Properties predicted by machine learning (not first-principles results)

Crystal, Symmetry, Method, Average volume per atom [Å³/atom]
Mg9H17NO6, P2_1, ML-r2SCAN+rVV10, 9.0